AlSb7O19 (space group C2, No. 5) by ML-r²SCAN → hole effective mass 5.8 m0
C26K22CuN4O10 (space group P-1) by ML-r2SCAN+rVV10 → hole effective mass 15.4 m0